Estimates, from a fitted model

For each compound: ML-estimated atomic volume Ω [Å³]; ML-estimated linear thermal expansion coefficient [10⁻⁶/K]; ML-estimated rigidity modulus [GPa]; ML-estimated enthalpy of formation ΔH_f [eV/atom]; ML-estimated Young modulus [gigapascals]
GaH$_{8}$S$_{4}$Cl$_{3}$O (#11) | 16.12 28.8 5.7 -0.63 14.5
RbAsH$_{8}$C$_{2}$Cl$_{2}$F$_{6}$ | 13.06 35.0 5.2 -1.27 12.8
K$_{9}$Mn$_{2}$O$_{7}$ | 19.66 23.5 15.5 -1.63 40.8
Li$_{6}$VBr$_{8}$ | 22.0 38.4 13.9 -1.66 33.6
LiMg$_{3}$As$_{3}$O$_{11}$ | 11.44 10.0 53 -2.22 134
CsNiF$_{4}$ | 16.59 22.9 16.0 -2.36 41.1
Y$_{4}$Ge$_{2}$S$_{3}$O$_{7}$ | 15.10 9.3 54 -2.87 138
KSrCO$_{3}$Cl (#187) | 18.10 20.4 19.6 -2.41 49.4
TeH$_{5}$C$_{6}$O$_{3}$ | 11.67 28.6 6.5 -0.24 16.6
ReKH$_{8}$P$_{2}$N$_{2}$O$_{4}$ | 11.19 24.7 11.8 -1.09 29.4
Cs$_{2}$SrN$_{11.28}$S$_{0.72}$ | 18.46 29.9 11.8 -0.06 30.5
Pr3Hg6I19 | 40.9 28.3 6.8 -0.86 17.7
Sr$_{3}$YTa$_{3}$S$_{12}$ | 22.9 13.0 26.9 -1.68 68
Rh5Se5Br | 18.57 12.2 36.7 -0.42 97
LaHoPO | 20.3 11.3 52 -2.61 135
H8SnCuCl6O4 | 14.37 22.8 9.3 -1.05 23.9